Surrogate-model predictions

Task: estimate the ML-estimated r2SCAN+rVV10 result for P6/mmm MgB2(0001) on Im-3m Fe(110).
Answer: work of separation 5.55 J/m²